## monoclinic Sc5SbTe5 in C2/m, neutral Sc monovacancy, μ_Sc at the Sc-rich limit
ML-r²SCAN+rVV10 results
formation energy: 1.6 eV

## Li2HfN2 in P-3m1, neutral N vacancy, N-rich
ML-r2SCAN meta-GGA results
formation energy: 4.7 eV

## orthorhombic ErTi2N4 in Pnma, neutral N monovacancy, μ_N at the N-rich limit
ML-r2SCAN meta-GGA results
formation energy: -0.8 eV

## tetragonal LaMg2AuGe in I4mm, neutral Ge monovacancy, μ_Ge at the Ge-rich limit
ML-r2SCAN meta-GGA results
formation energy: 2.3 eV

## cubic Cu3TaSe2S2 in F-43m, neutral Ta monovacancy, μ_Ta at the Ta-rich limit
ML-r²SCAN+rVV10 results
formation energy: 6.0 eV

## orthorhombic BiHfTaO6 in Pna21, neutral Hf monovacancy, μ_Hf at the Hf-rich limit
ML-r2SCAN meta-GGA results
formation energy: 14.8 eV

## orthorhombic NaCoAsO4 in Pnma, neutral O monovacancy, μ_O at the O-rich limit
ML-r²SCAN+U results
formation energy: 2.6 eV

## cubic Hf9Pd8Sn7 in F-43m, neutral Hf monovacancy, μ_Hf at the Hf-rich limit
ML-r²SCAN+rVV10 results
formation energy: 2.3 eV

## SbAsSeS2 in P21, neutral S vacancy, S-rich
ML-r2SCAN meta-GGA results
formation energy: 1.2 eV

## cubic TiTaRe2 in Fm-3m, neutral Re monovacancy, μ_Re at the Re-rich limit
ML-r2SCAN meta-GGA results
formation energy: 3.4 eV

## TcMn2C in Cmcm, neutral C vacancy, C-rich
ML-r2SCAN meta-GGA results
formation energy: 1.1 eV

## monoclinic Cs10CdPt3Br6Cl12 in Pc, neutral Cs monovacancy, μ_Cs at the Cs-rich limit
ML-r²SCAN+rVV10 results
formation energy: 4.3 eV